These calculated values have been blurred a little, so none is exact

{"formula": "alpha-CaF2", "case": "yttrium incorporated on the calcium sublattice neighboring a fluorine-site vacancy", "xc": "approximate DFT-HSE06", "remark": "at or just beyond a band edge in HSE06", "(-2/-1) level's depth below the conduction band minimum [eV]": 0.34}
{"formula": "zinc-blende CdTe", "sg": "F-43m", "case": "Ga on Cd's site next to interstitial H", "xc": "approximate DFT-HSE06", "(0/+2) level's depth below the conduction band minimum [eV]": 1.06}
{"formula": "ferroelectric orthorhombic HfO2", "case": "silicon incorporated on the hafnium sublattice neighboring titanium incorporated on the hafnium sublattice", "xc": "approximate DFT-HSE06", "remark": "Si_Hf–Ti_Hf(-4) may not be converged", "(-4/-3) level's depth below the conduction band minimum [eV]": 1.01}
{"formula": "zinc-blende BN", "case": "sulfur incorporated on the nitrogen sublattice", "xc": "approximate DFT-HSE06", "remark": "at or just beyond a band edge in HSE06", "(-1/+1) level's depth below the conduction band minimum [eV]": 0.09}
{"formula": "4H-SiC", "sg": "P63mc, no. 186", "case": "boron incorporated on the carbon sublattice neighboring magnesium incorporated on the silicon sublattice", "xc": "approximate DFT-HSE06", "remark": "B_C–Mg_Si can rearrange into a lower defect", "(-3/-2) level's depth below the conduction band minimum [eV]": 0}
{"formula": "α-Al2O3", "sg": "R-3c, no. 167", "case": "carbon incorporated on the aluminum sublattice neighboring magnesium incorporated on the aluminum sublattice", "xc": "approximate DFT-HSE06", "remark": "C_Al–Mg_Al(-5) has rearranged away from the named sites; the host may rearrange around C_Al–Mg_Al(-5); some electrons of C_Al–Mg_Al(-5) may be the host's own; C_Al–Mg_Al(-5) may not be converged; C_Al–Mg_Al(-6) can rearrange into a lower defect; C_Al–Mg_Al(-6) has rearranged away from the named sites; the host may rearrange around C_Al–Mg_Al(-6); some electrons of C_Al–Mg_Al(-6) may be the host's own; C_Al–Mg_Al(-6) may not be converged", "(-6/-5) level's depth below the conduction band minimum [eV]": -0.28}
{"formula": "GaAs", "case": "indium incorporated on the gallium sublattice neighboring an arsenic-site vacancy", "xc": "approximate DFT-HSE06", "(-2/-1) level's depth below the conduction band minimum [eV]": 0.86}
{"formula": "bixbyite In2O3", "sg": "Ia-3", "case": "Zn on In's site next to interstitial F", "xc": "approximate DFT-HSE06", "remark": "Zn_In–F_i(0) can rearrange into a lower defect; the host may rearrange around Zn_In–F_i(0); Zn_In–F_i can rearrange into a lower defect", "(-1/0) level's depth below the conduction band minimum [eV]": 1.73}